| compound | space group | functional | mean longitudinal polar phonon [meV] |
|---|---|---|---|
| Na3Y(BO3)2 | Pnnm | ML-DFT-r2SCAN | 56.0 |
| ZrTaO4F | P2221 | ML-DFT-r2SCAN | 76.4 |
| Sr10Si5Te6Se6S8 | P-1 | ML-r²SCAN+rVV10 and r²SCAN | 20.3 |
| KLuMo2O8 | Pbcn | ML-DFT-r2SCAN | 44.5 |
| NaTaTeO6 | P-31c | ML-DFT-r2SCAN | 62.3 |
| ZnP2F8 | C2/m | ML-r²SCAN+rVV10 and r²SCAN | 50.5 |
| Pb2SmAl3O8 | R-3 | ML-DFT-r2SCAN | 45.9 |
| Ba2ReO5 | Pnma | ML-DFT-r2SCAN | 46.3 |
| Al2Ga4Se9 | Imm2 | ML-r²SCAN+rVV10 and r²SCAN | 28.1 |
| BaAlCl5 | Pna21 | ML-DFT-r2SCAN | 22.7 |
| LaScO2Te | I4mm | ML-DFT-r2SCAN | 39.9 |
| NiZrNb2O8 | P21 | ML-DFT-r2SCAN | 77.5 |
| SrLaCuTe3 | Cmcm | ML-r²SCAN+rVV10 and r²SCAN | 18.4 |
| Ag2GaBS4 | I-4 | ML-DFT-r2SCAN | 37.1 |
| BaAl2Sb3Te8 | Ccce | ML-DFT-r2SCAN | 13.8 |
| KSbF6 | R-3 | ML-DFT-r2SCAN | 30.9 |